Approximate values from a learned model for real and hypothetical materials

We ran ML-r2SCAN meta-GGA on trigonal LaTiRh2Ge2 in P-3m1 and found that its incompressibility K is 128 GPa.